Neural-network predictions for materials that may not exist (not calculations).

- Cu2MgSiTe4 (I-42m), point defect Cu_Mg: ML-DD-RSH-CAM (remark: further charges may be stable) trap level Et − Ev (0/-1) 0.13 eV
- Al2InSb3 (Cc), point defect Mg_In: ML-DD-RSH-CAM (remark: further charges may be stable) trap level Et − Ev (0/-1) 0.00 eV
- AsBiO3 (P21), point defect N_As: ML-r2SCAN with HSE06 band edges (remark: further charges may be stable) trap level Et − Ev (0/-1) 2.25 eV
- BCu2GaS4 (I-4), point defect Be_B: ML-r2SCAN with HSE06 band edges (remark: further charges may be stable) trap level Et − Ev (0/-1) 0.19 eV
- BaErAgTe3 (Cmcm), N on Te's site: ML-r2SCAN+rVV10 with HSE06 band edges (remark: further charges may be stable; 4f levels left out) trap level Et − Ev (0/-1) 0.00 eV
- Cd2ZnS3 (Cc), S on Cd's site: ML-r2SCAN+rVV10 with HSE06 band edges (remark: further charges may be stable) trap level Et − Ev (0/-1) 1.77 eV
- CuO3Se (P21/m), point defect Cu_i: ML-r2SCAN+rVV10 with HSE06 band edges (remark: further charges may be stable) trap level Et − Ev (0/-1) 2.81 eV
- MoTe2 (P-6m2), point defect Bi_Te: ML-r2SCAN+rVV10 with HSE06 band edges (remark: further charges may be stable) trap level Et − Ev (0/-1) 0.20 eV
- monoclinic BLi3N2, point defect Be_B: ML-r2SCAN with HSE06 band edges (remark: further charges may be stable) trap level Et − Ev (0/-1) 1.09 eV
- Ba2Bi2Mg (Cmc21), point defect Cr_Mg: ML-HSE06 (remark: further charges may be stable) trap level Et − Ev (0/-1) 0.47 eV
- PdSbSc (F-43m), point defect H_i: ML-DD-RSH-CAM (remark: further charges may be stable) trap level Et − Ev (0/-1) 0.07 eV
- CaO4Sb2 (P42/mbc), point defect N_O: ML-r2SCAN with HSE06 band edges (remark: further charges may be stable) trap level Et − Ev (0/-1) 1.33 eV
- AsPSiZn (Cc), point defect N_P: ML-r2SCAN with HSE06 band edges (remark: further charges may be stable) trap level Et − Ev (0/-1) 1.67 eV
- CuNaS3Th (Cmcm), point defect Li_Th: ML-r2SCAN+rVV10 with HSE06 band edges (remark: further charges may be stable) trap level Et − Ev (0/-1) 0.52 eV
- CaS5Sr4 (I4/mmm), point defect As_S: ML-r2SCAN+rVV10 with HSE06 band edges (remark: further charges may be stable) trap level Et − Ev (0/-1) 1.59 eV
- Te2GeO7 (Pmn21), I on Te's site: ML-r2SCAN+rVV10 with HSE06 band edges (remark: further charges may be stable) trap level Et − Ev (0/-1) 3.15 eV